Values estimated by a neural network for real and hypothetical materials (not simulated directly)

When Na2AgIrPtF11 (#186) is calculated with ML-r2SCAN, the shear modulus is 13 GPa. We ran ML-r2SCAN on K2YScTe4 (#12) and found that its shear modulus is 20 GPa.